ML-r²SCANh predicts that cubic double perovskite BiBa2SbO6 has a static permittivity of 34.0. ML-r²SCAN+rVV10 with HSE06 band edges gives Ir(111) on Y2Si2O7(110) (thortveitite structure) an electron barrier of 3.00 eV. ML-r²SCAN gives monoclinic BaScTa3Ga7Ge2Ru in C2 a shear modulus of 68 GPa. ML-r²SCAN gives Si0.71Al0.18Y0.11O1.42N0.29 glass (remark: a learned potential made the glass) a static dielectric constant of 6.71. ML-r²SCAN+rVV10 gives (Al2O3)0.681(ZrO2)0.252(MgO)0.067 glass (remark: a learned potential made the glass) a Young's modulus of 153 GPa. ML-r²SCAN with HSE06's shift gives Hf0.56Al0.44O0.78N0.67 glass (remark: a learned potential made the glass; this method failed a lab check) a predicted Tauc gap of 3.65 eV. ML-HSE06+SOC predicts that a MgS0.75Se0.125Te0.125/Rh heterostructure grown on Ge(110) (remark: this method failed a lab check) has an electron barrier from the first layer into the second of -0.59 eV. ML-r²SCAN+rVV10 with HSE06 band edges predicts that K2PdCl6 (111) deposited on Cu2ZnSnS4 (100) has a valence offset (film less substrate) of -0.94 eV. ML-r²SCAN+rVV10 gives monoclinic Sb16H12CdN2O8 in P2/c a shear modulus of 9.4 GPa. ML-r²SCAN+rVV10 with HSE06 band edges gives BeS (110) with a VIr3 (100) overlayer (remark: this method failed a lab check) an electron barrier of 1.61 eV. ML-r²SCAN and HSE06 predicts that Cs2TcBr6 in P-3m1 has a static permittivity of 6.15. ML-HSE06 predicts that AlFe2Bi3O9 in P21 has a predicted band gap of 3.52 eV. ML-r²SCAN+rVV10 predicts that orthorhombic BaGeSe2 in Pmc21 (remark: without LO-TO splitting) has a top optical phonon of 263 cm-1. ML-r²SCAN+rVV10 gives rhombohedral Sn2InTaRbCl11 in R3 a hole mass of 2.13 m_e. ML-r²SCAN+rVV10 predicts that Ag (111) grown on trigonal SiO2 (10-10), fit 2 (remark: this method failed a lab check) has a work of separation of 1.54 J/m². ML-r²SCAN+rVV10 predicts that tetragonal YMgCsSe3 in I-4 has a predicted band gap of 2.90 eV. ML-r²SCAN predicts that NiIn2 in P-62m has a shear modulus of 42.3 GPa. ML-HSE06 predicts that monoclinic AlNiNa2O4 in P2/m has a predicted band gap of 1.86 eV. ML-r²SCAN+rVV10 with HSE06 band edges predicts that CoF2 (101) deposited on Bi2Se3O10 (110), fit 2 has a valence offset (film less substrate) of 1.00 eV. ML-r²SCAN predicts that a neutral Lu vacancy in tetragonal LuCuTe2 in I-42d (μ_Lu at the Lu-rich limit) has a defect formation energy of 4.11 eV. ML-r²SCAN with HSE06 band edges predicts that the CrB/InAs (110) metal-semiconductor junction (remark: this method failed a lab check) has an electron barrier of -0.61 eV. ML-HSE06 predicts that Si10Sb3S87 glass (at.%) (remark: a learned potential made the glass) has a predicted gap without tail states of 3.12 eV. ML-r²SCAN+rVV10 predicts that monolayer PdS2 contacted by RhTe2 has a unrelaxed work of separation of 0.32 J/m². an ML model of a learned potential gives amorphous As91Sr9 oxide a density of 3.68 g/cm³.